Approximate values from a learned model for known or invented materials (not simulated directly).

* orthorhombic Cs2SnZn (space group No. 63): ML-r²SCAN electron effective mass m* 0.7 m₀
* Ba2PCl(10-14)/germanium(100) junction: ML-r2SCAN+rVV10 (remark: this method failed a lab check) work of separation 1.1 J m⁻²